These calculated values have been blurred a little, so none is exact.

The trap level E_t − E_v (2−/3−) obtained with approximate r2SCAN for Si on Ge's site next to a vacancy of Ge in diamond-cubic Ge (Fd-3m) is 0.42 eV.
At the approximate HSE06 level, the energy barrier for three-dimensional migration for Pt migration by the interstitial mechanism in ZnSe (F-43m, zinc-blende, charge 0) is 0.4 eV.
The trap level E_t − E_v (0/4−) obtained with approximate HSE06 for O-site F complexed with Si-site P in HfSiO4 (I4_1/amd, #141) is about 6.8 eV.
Result for InSe on GeBi2Te4, approximate r2SCAN+rVV10 with HSE06 band edges level, E_c(InSe) - E_c(GeBi2Te4): 0.6 eV.
Our approximate r2SCAN with HSE06 band edges estimate of the p-SBH for the interface between ScNi2 and 3C-SiC(001) (remark: this method failed its lab check) is about 1.46 eV.
This section concerns Pt migration by the vacancy mechanism in Rh (Fm-3m, fcc, on Rh's site, paired with a vacancy of Rh), whose solute–vacancy binding energy E_b (E_b > 0 for attraction) in approximate r2SCAN is 0.09 eV.
What does approximate HSE06 give for the pairing energy (energy released on pairing) for neutral defects of Al-site Ge complexed with Al-site Zn in α-Al2O3 (R-3c, #167)? about 6.02 eV.
The value we adopt for the approximate r2SCAN E_m in the (0 0 1) plane of Sb interstitial migration in wurtzite BeO (P6_3mc, #186, singly negative) is about 1.5 eV.
The approximate r2SCAN value of the ΔG_seg at grain boundaries for boron in gold at 500 K is about -0.1 eV.
Modelling monolayer W0.75Mo0.25S2 stacked on monolayer SnS (remark: this method failed a lab check: barrier for holes) with approximate r2SCAN+rVV10 with HSE06 band edges, one finds that the E_v(SnS) - E_v(Mo0.25W0.75S2) is about 1.1 eV.
Based on approximate r2SCAN, the metastable trap level E_t − E_v (−/2−) for substitutional Si complexed with a C self-interstitial in C (Fd-3m, #227) is estimated at 3.77 eV.
Next is substitutional P on the As site at the Al0.5Ga0.5As/GaAs(001) interface (1.56 x 10^14 cm^-2), where approximate HSE06 puts the partition energy in Al0.5Ga0.5As relative to GaAs at about 0.0 eV.
We report the approximate HSE06 energy barrier for three-dimensional migration for H interstitial migration in tetragonal SrTiO3 (I4/mcm, #140, singly positive) as about 0.04 eV.
The short answer is that the approximate r2SCAN most negative segregation energy for In in Co at 800 K is about -1.56 eV.
Our approximate HSE06 with spin–orbit coupling estimate of the E_c(CdS) - E_c(Zn0.4375Cd0.5625S0.0625Se0.9375) for the Zn0.4375Cd0.5625S0.0625Se0.9375/CdS heterojunction on Hg0.5625Zn0.4375Se(001) is -0.4 eV.
Modelling O-site C complexed with Hf-site Sr in monoclinic HfO2 with approximate r2SCAN, one finds that the metastable trap level E_t − E_v (0/−) is 2.24 eV.
Next is Au migration by the interstitial mechanism in GeO2 (P3121, α-quartz, charge +1), where approximate r2SCAN puts the migration barrier height along [0 0 1] at 1.17 eV.
